Properties predicted by machine learning for known or invented materials:

- amorphous arsenic-antimony-selenium-sulfur (38 at.% As, 26 at.% Sb, 7 at.% Se and 29 at.% S): ML-r2SCAN+rVV10 (remark: a learned potential made the glass) mass density ρm 4.52 g/cm3
- amorphous Si82Ba15B3 oxynitride with 35% N: ML-r2SCAN+rVV10 (remark: a learned potential made the glass) mass density ρm 3.12 g/cm3
- amorphous zirconium-iridium-gallium-boron (55 at.% Zr, 9 at.% Ir, 3 at.% Ga and 33 at.% B): ML-DFT (r2SCAN) (remark: a learned potential made the glass) mass density ρm 7.39 g/cm3
- amorphous Sn-Zn-Zr-O (cation ratio Sn:Zn:Zr = 55:27:18): ML-r2SCAN+rVV10 (remark: a learned potential made the glass) mass density ρm 6.18 g/cm3
- amorphous Sn-Si-Al-O (cation ratio Sn:Si:Al = 44:44:12): ML-r2SCAN+rVV10 (remark: a learned potential made the glass) mass density ρm 4.17 g/cm3
- amorphous Pb91Si9 oxide: ML-r2SCAN+rVV10 (remark: a learned potential made the glass) mass density ρm 7.77 g/cm3
- amorphous Hf-Si-Ga-Sr-O (cation ratio Hf:Si:Ga:Sr = 65:18:11:6): ML-r2SCAN+rVV10 (remark: a learned potential made the glass) mass density ρm 7.40 g/cm3
- amorphous Fe75Si16Hf9: ML-DFT (r2SCAN) (remark: a learned potential made the glass) mass density ρm 8.15 g/cm3
- amorphous iron-calcium-zirconium-cobalt (59 at.% Fe, 17 at.% Ca, 13 at.% Zr and 11 at.% Co): ML-DFT (r2SCAN) (remark: a learned potential made the glass) mass density ρm 5.75 g/cm3
- amorphous tin-germanium-selenium (23 at.% Sn, 10 at.% Ge and 67 at.% Se): ML-r2SCAN+rVV10 (remark: a learned potential made the glass) mass density ρm 4.80 g/cm3
- amorphous Zr-Al-Ta-O (cation ratio Zr:Al:Ta = 49:47:4): ML-r2SCAN+rVV10 (remark: a learned potential made the glass) mass density ρm 4.73 g/cm3
- amorphous Nb-P-Ge-O (cation ratio Nb:P:Ge = 69:24:7): ML-r2SCAN+rVV10 (remark: a learned potential made the glass) mass density ρm 3.73 g/cm3
- amorphous Ag34Ta30Ga24Al12 oxide: ML-r2SCAN+rVV10 (remark: a learned potential made the glass) mass density ρm 6.94 g/cm3
- amorphous Si84P16 oxynitride with 61% N: ML-r2SCAN+rVV10 (remark: a learned potential made the glass) mass density ρm 2.85 g/cm3
- amorphous Al68Y20Si7P5 oxide: ML-r2SCAN+rVV10 (remark: a learned potential made the glass) mass density ρm 3.51 g/cm3
- amorphous tungsten-tantalum-silicon-boron (14 at.% W, 11 at.% Ta, 39 at.% Si and 36 at.% B): ML-DFT (r2SCAN) (remark: a learned potential made the glass) mass density ρm 8.41 g/cm3